Estimated by a model fitted to DFT

formula  method  remark  work of separation [J/m²]
I4/m Ti5Se4(110) on top of Fm-3m TiN(100)  ML-r2SCAN+rVV10  -  1
C2/m Zn2V2O7(021) on top of Fm-3m BaF2(110)  ML-r2SCAN+rVV10  -  0.5
P-3m1 Ta2C(0001) on P4/nmm BiOI(001)  ML-r2SCAN+rVV10  this method failed a lab check: work of separation  0.8
R-3m B(01-12) on Fm-3m BaTe(100)  ML-r2SCAN+rVV10  -  1.2